Machine-learning estimates, not calculations

At the ML-r²SCAN+rVV10 level, a film of hexagonal sodium peroxide (10-10) on PbFCl-type calcium hydride bromide (001) shows a work of separation of 0.3 J/m2.